Within ML-HSE06 hybrid DFT, PdF4 (palladium tetrafluoride) in Fdd2, no. 43 is found to have an electronic contribution to the dielectric constant of 3.41.
Cd2ScO3Cl in P1, no. 1 was studied in ML-r²SCAN+U, where its effective hole mass equals 2.91 mₑ.
The (001) surface of CdP2 in P43212 was studied in ML-r2SCAN meta-GGA, where its CO adsorption energy using the regularized-restored SCAN (r²SCAN) functional equals -0.32 eV.
Within ML-r2SCAN meta-GGA, alpha-copper(II) pyroarsenate (300 K) is found to have a monoisotopic lattice thermal conductivity of 1.91 W/(m·K).
the cubic ScAl3(111)/tetragonal Pd4S(001) interface was studied in ML-r²SCAN+rVV10 (remark: this method failed a lab check), where its ideal work of separation equals 4.35 J/m².
Ba3Be4Si4B4O21 in P21 was studied in ML-r2SCAN meta-GGA, where its ε∞ (r2SCAN) equals 2.93.
Mo3Si on β-Ga2O3(010) was studied in ML-r2SCAN meta-GGA, where its interfacial energy equals 1.82 J/m².
Within ML-HSE06 hybrid DFT, RbTe4 in P21/c, no. 14 is found to have a predicted Eg of 0.89 eV.
a CaMg2 contact to SiGe(100) was studied in ML-r²SCAN with HSE06 band edges (remark: this method failed a lab check), where its n-type barrier height equals 0.35 eV.
Pr6HfZrSn10TeRu in P4mm, no. 99 was studied in ML-r2SCAN meta-GGA, where its heat of formation equals -0.74 eV/atom.
HfW2 on SiGe(110) was studied in ML-r2SCAN meta-GGA, where its interfacial energy equals 0.39 J/m².
Within ML-HSE06 + SOC, CdMgTe (62.5% Cd)/InGaSb (93.75% In) grown on InSb(001) (remark: this method failed a lab check) is found to have a valence band discontinuity ΔEv (positive if higher in Cd0.625Mg0.375Te) of -0.93 eV.
Within an ML model of the study of a defect (r²SCAN, against HSE06's band edges, with one trapped carrier's self-interaction removed), an interstitial H atom in Ga2Al4O9 in P-3c1, no. 165 (remark: further charges may be stable) is found to have a ΔHf of the defect at EF = E_VBM + Eg/2 in its most favorable growth limit of 1.49 eV.
Rb2Te2 in Pbam, no. 55 was studied in ML-r2SCAN meta-GGA, where its electron band mass equals 0.86 mₑ.
Within ML-HSE06 hybrid DFT, a (110) slab of La2SnS4 in Ama2, no. 40 (from the bulk band edges) is found to have an ionization potential of 5.67 eV.
A neutral Al-site vacancy in YAl3SiC4 in I4/m, no. 87 (Al-rich limit) was studied in ML-r2SCAN meta-GGA, where its E_form equals 4.47 eV.